A fitted model's guesses (not first-principles results).

We ran ML-r²SCAN on amorphous silicon magnesium oxynitride (Si$_{0.54}$Mg$_{0.46}$O$_{1.159}$N$_{0.254}$) (remark: a learned potential made the glass) and found that its static dielectric constant is 7.7.